Properties predicted by machine learning for materials that may not exist:

1. Ba6Cu3Ag (No. 11): ML-DFT (r2SCAN) plasma frequency 1.5 eV